In2O3-Ga2O3-TiO2 glass (molar ratio 37.6:33.3:29.1); ML-r²SCAN (remark: a learned potential made the glass); low-frequency dielectric constant 15.8
SiO2-TiO2-P2O5 glass (molar ratio 54.1:35.4:10.5); ML-r2SCAN with HSE06's shift (remark: a learned potential made the glass; this method failed a lab check); predicted Tauc band gap 4.56 eV